Estimated by a model fitted to DFT

monoclinic ZrO2 [P21/c], interstitial Li directly beside the Si_Zr substitutional defect; ML-HSE06; binding energy (positive if they attract) (between neutral defects) 1.3 eV
4H-SiC [P63mc], nearest-neighbour configuration of the Sn-on-Si substitution and the Si_C substitutional defect; surrogate HSE06; binding energy of the neutral pair -0.14 eV
monoclinic HfO2, extra, interstitial C atom next to interstitial H; ML-predicted HSE06; binding energy for all-neutral constituents 3.05 eV